Learned estimates of DFT results (not calculations).

Cu<sub>5</sub>Al<sub>2</sub>Sb (I4/mmm) / ML-DFT (r2SCAN) / energy of the lowest-lying plasmon: 16 eV
Ni<sub>2</sub>Sn<sub>2</sub>Te<sub>6</sub>Ir (R3m) / ML-r2SCAN+rVV10 / daylight transmission at 10 nm thickness: 26 %
MgZrAl<sub>3</sub> (Cmcm) / ML-DFT (r2SCAN) / density of electronic states at ε<sub>F</sub>: 0.32 per eV per atom
Np<sub>2</sub>GaTe (Cmcm) / ML-DFT (r2SCAN) / volume-specific absorption cross-section σ<sub>abs</sub>/V of a small sphere in H₂O (700–1350 nm): 6.6 μm²/μm³